Machine-learning estimates, not calculations

Calculations on orthorhombic CaAg(010) covered by monoclinic Ni3Sn4(20-1) with surrogate r2SCAN+rVV10 yield an interface separation energy of 1.77 J m⁻².

Calculations on P63/mmc Ru(10-10) on Cmcm V2B3(010) with surrogate r2SCAN+rVV10 yield an interface separation energy of 5.67 J m⁻².

With surrogate r2SCAN+rVV10, we obtain for tetragonal TaO2(100) covered by fcc Cu(110) an interface separation energy of 0.83 J m⁻².

Calculations on a Ti(0001)/α-MoB-type WB(110) stack with surrogate r2SCAN+rVV10 (remark: this method has passed no lab check, and failed one on pairs that react) yield a work of interfacial separation per unit area of 5.14 J m⁻².

With surrogate r2SCAN+rVV10, we obtain for monoclinic TiO(001) covered by ε-Ni3N(0001) an interface separation energy of 3.62 J m⁻².

Calculations on cubic LaTe(100) covered by antifluorite Ir2P(100) with surrogate r2SCAN+rVV10 yield an interface separation energy of 3 J m⁻².

With surrogate r2SCAN+rVV10, we obtain for C2/m ZnV2O6(001) on I4/mmm Bi2O2Se(103) an interface separation energy of 0.66 J m⁻².

With surrogate r2SCAN+rVV10, we obtain for monoclinic MoTe2(001) covered by rhombohedral Ni3Se2(10-11) an interface separation energy of 0.47 J m⁻².

With surrogate r2SCAN+rVV10, we obtain for a Mg(0001)/M′-fergusonite-type YTaO4(010) stack (remark: this method failed a lab check: a work of adhesion's change between two substrates) a work of interfacial separation per unit area of 0.66 J m⁻².

Calculations on tetragonal AlGaAs2(100) [zincblende (110)] covered by cubic ScPt(110) with surrogate r2SCAN+rVV10 (remark: this method failed a lab check: work of separation) yield an interface separation energy of 1.95 J m⁻².

With surrogate r2SCAN+rVV10, we obtain for hexagonal FeSn(10-10) covered by tetragonal PdHg(110) an interface separation energy of 1.93 J m⁻².

Calculations on B2 HoHg(110) covered by tetragonal TiGa3(112) with surrogate r2SCAN+rVV10 yield an interface separation energy of 2.32 J m⁻².

With surrogate r2SCAN+rVV10, we obtain for orthorhombic MoO3(100) covered by cubic CoSi2(110) (remark: this method failed a lab check: work of separation) an interface separation energy of 1.31 J m⁻².

With surrogate r2SCAN+rVV10, we obtain for P4/mmm NbIr(100) on Pm-3m SrTiO3(100) (remark: this method failed a lab check: work of separation) an interface separation energy of 2.7 J m⁻².

Calculations on an Ag(001)/rock salt-type LiCl(110) stack with surrogate r2SCAN+rVV10 (remark: this method failed a lab check: a work of adhesion's change between two substrates) yield a work of interfacial separation per unit area of 0.46 J m⁻².

With surrogate r2SCAN+rVV10, we obtain for tetragonal W2B(211) covered by hexagonal Ru(0001) an interface separation energy of 5.71 J m⁻².

With surrogate r2SCAN+rVV10, we obtain for hexagonal Ru(0001) covered by tetragonal Ta5Si3(110) an interface separation energy of 4.98 J m⁻².

With surrogate r2SCAN+rVV10, we obtain for trigonal CaI2(0001) covered by hexagonal Sr(0001) (remark: this method failed a lab check: work of separation) an interface separation energy of 0.26 J m⁻².

With surrogate r2SCAN+rVV10, we obtain for delafossite PtCoO2(01-12) covered by trigonal ZrTe2(0001) an interface separation energy of 0.63 J m⁻².

Calculations on Fm-3m SrCl2(110) on I222 Ag2BaSnSe4(001) with surrogate r2SCAN+rVV10 yield an interface separation energy of 0.45 J m⁻².

Calculations on orthorhombic GeS(100) covered by H-phase Ti2AlN(0001) with surrogate r2SCAN+rVV10 (remark: this method failed a lab check: work of separation) yield an interface separation energy of 2.87 J m⁻².

With surrogate r2SCAN+rVV10, we obtain for orthorhombic NbB(001) covered by FeB-type ZrGe(110) an interface separation energy of 3.65 J m⁻².

With surrogate r2SCAN+rVV10, we obtain for anti-K2NiF4-type Ca4Bi2O(001) covered by cubic ErSb(100) (remark: this method failed a lab check: work of separation) an interface separation energy of 0.61 J m⁻².

With surrogate r2SCAN+rVV10, we obtain for cubic SrPd2(100) covered by cubic Mo3Ge(100) an interface separation energy of 3.16 J m⁻².

Calculations on body-centered cubic Li(110) covered by TaN(11-20) (P-62m) with surrogate r2SCAN+rVV10 yield an interface separation energy of 2.7 J m⁻².

Calculations on orthorhombic BaMgF4(010) covered by rhombohedral NaInSe2(11-20) with surrogate r2SCAN+rVV10 yield an interface separation energy of 0.57 J m⁻².

With surrogate r2SCAN+rVV10, we obtain for m-LaVO4(001) covered by body-centered cubic Mo(100) (remark: this method failed a lab check: work of separation) an interface separation energy of 2.07 J m⁻².

Calculations on Chevrel-phase Mo3Te4(01-12) covered by Pu2C3-type Y2C3(110) with surrogate r2SCAN+rVV10 yield an interface separation energy of 1.75 J m⁻².

With surrogate r2SCAN+rVV10, we obtain for tetragonal AlInP2(112) [zincblende (110)] covered by monoclinic Bi2In4S9(100) an interface separation energy of 0.62 J m⁻².

With surrogate r2SCAN+rVV10, we obtain for rhombohedral double perovskite Ba2BiSbO6(01-12) covered by cubic ZnGa2O4(100) an interface separation energy of 1.92 J m⁻².

With surrogate r2SCAN+rVV10, we obtain for P42/mnm MnO2(100) on R-3m B(11-20) an interface separation energy of 3.24 J m⁻².

Calculations on cubic antiperovskite K3OI(110) covered by tetragonal BaSe3(100) with surrogate r2SCAN+rVV10 yield an interface separation energy of 0.39 J m⁻².